{"formula": "Si (110) covered by Ag₃PO₄ (110)", "xc": "ML-r2SCAN+rVV10 with HSE06 band edges", "barrier height for holes going from Ag₃PO₄ to Si [eV]": -1.1}
{"formula": "cubic GeS (110) covered by CaHI (001), coincidence cell 2", "xc": "ML-r2SCAN+rVV10 with HSE06 band edges", "barrier height for holes going from CaHI to GeS [eV]": -2.1}
{"formula": "RbHoO₂ (101̄4) covered by CaTiO₃ (001)", "xc": "ML-r2SCAN+rVV10 with HSE06 band edges", "remark": "4f levels left out", "barrier height for holes going from CaTiO₃ to RbHoO₂ [eV]": -0.5}
{"formula": "F-43m CdS(111)B on R-3m CaGa2As2(20-25)", "xc": "ML-r2SCAN+rVV10 with HSE06 band edges", "barrier height for holes going from CdS to CaGa₂As₂ [eV]": -2.5}
{"formula": "R-3m Ge4As2Te7(0001) on P63mc AlN(10-10)", "xc": "ML-r2SCAN+rVV10 with HSE06 band edges", "barrier height for holes going from Ge₄As₂Te₇ to AlN [eV]": 2.0}
{"formula": "Pnma CaZrO3(100) on Fd-3m Ge(110), fit 2", "xc": "ML-r2SCAN+rVV10 with HSE06 band edges", "barrier height for holes going from CaZrO₃ to Ge [eV]": -4.3}
{"formula": "Pnma BaSi2O5(100) on P63mc BeO(10-10)", "xc": "ML-r2SCAN+rVV10 with HSE06 band edges", "barrier height for holes going from BaSi₂O₅ to BeO [eV]": 0.6}
{"formula": "CsF (100) covered by BaSe₃ (100)", "xc": "ML-r2SCAN+rVV10 with HSE06 band edges", "barrier height for holes going from BaSe₃ to CsF [eV]": 1.7}
{"formula": "PbSe (110) covered by BaSiF₆ (112̄0)", "xc": "ML-r2SCAN+rVV10 with HSE06 band edges", "barrier height for holes going from BaSiF₆ to PbSe [eV]": -5.7}
{"formula": "Ta₂O₅ (100) covered by SrAl₄O₇ (110)", "xc": "ML-r2SCAN+rVV10 with HSE06 band edges", "barrier height for holes going from SrAl₄O₇ to Ta₂O₅ [eV]": 0.3}
{"formula": "Ba₄Ta₂O₉ (0001) covered by InGaP₂ (001) [zincblende (100)]", "xc": "ML-r2SCAN+rVV10 with HSE06 band edges", "barrier height for holes going from InGaP₂ to Ba₄Ta₂O₉ [eV]": 2.7}
{"formula": "HfSiO₄ (101) covered by Zr₃GeO₈ (101)", "xc": "ML-r2SCAN+rVV10 with HSE06 band edges", "barrier height for holes going from Zr₃GeO₈ to HfSiO₄ [eV]": 0.1}
{"formula": "P63/mmc MoS2(0001) on P2/c InNbO4(010)", "xc": "ML-r2SCAN+rVV10 with HSE06 band edges", "barrier height for holes going from MoS₂ to InNbO₄ [eV]": 2.0}
{"formula": "P63mc InN(11-20) on P-43m Cu3VSe4(110)", "xc": "ML-r2SCAN+rVV10 with HSE06 band edges", "barrier height for holes going from InN to Cu₃VSe₄ [eV]": -0.5}
{"formula": "InGaP₂ (100) [zincblende (110)] covered by Cu₃NbSe₄ (100)", "xc": "ML-r2SCAN+rVV10 with HSE06 band edges", "barrier height for holes going from Cu₃NbSe₄ to InGaP₂ [eV]": -0.3}
{"formula": "R-3m KBiS2(10-14) on Fm-3m KF(100)", "xc": "ML-r2SCAN+rVV10 with HSE06 band edges", "barrier height for holes going from KBiS₂ to KF [eV]": 3.8}
{"formula": "KBr (100) covered by CaZn₂As₂ (101̄1), coincidence cell 2", "xc": "ML-r2SCAN+rVV10 with HSE06 band edges", "barrier height for holes going from CaZn₂As₂ to KBr [eV]": 3.6}
{"formula": "Bi₂GeTe₄ (0001) covered by ZnF₂ (100)", "xc": "ML-r2SCAN+rVV10 with HSE06 band edges", "barrier height for holes going from ZnF₂ to Bi₂GeTe₄ [eV]": -4.9}
{"formula": "Fm-3m MgO(100) on I-42d CuBSe2(103)", "xc": "ML-r2SCAN+rVV10 with HSE06 band edges", "barrier height for holes going from MgO to CuBSe₂ [eV]": -1.3}
{"formula": "Ge (110) covered by Cu₂HgSiTe₄ (110), coincidence cell 2", "xc": "ML-r2SCAN+rVV10 with HSE06 band edges", "barrier height for holes going from Cu₂HgSiTe₄ to Ge [eV]": -0.5}
{"formula": "F-43m CdTe(110) on Pmn21 AgCu2PS4(010)", "xc": "ML-r2SCAN+rVV10 with HSE06 band edges", "barrier height for holes going from CdTe to AgCu₂PS₄ [eV]": 0.3}
{"formula": "CdTe (110) covered by cubic ZnS (100)", "xc": "ML-r2SCAN+rVV10 with HSE06 band edges", "barrier height for holes going from ZnS to CdTe [eV]": -0.8}
{"formula": "Immm Sr2PdO3(101) on Pa-3 PtAs2(100)", "xc": "ML-r2SCAN+rVV10 with HSE06 band edges", "barrier height for holes going from Sr₂PdO₃ to PtAs₂ [eV]": -0.7}
{"formula": "cubic ZrO₂ (110) covered by SrSe (100)", "xc": "ML-r2SCAN+rVV10 with HSE06 band edges", "barrier height for holes going from SrSe to ZrO₂ [eV]": 2.0}